ML estimates for materials that may not exist (not calculations).

At the ML-r2SCAN+U level, AlCoY2O6 in P-1 shows a hole effective mass of 4.6 mₑ. According to ML-r²SCAN, Nd3WO6(BO3) in P63 has an electronic contribution to the dielectric constant from r2SCAN of 4.11.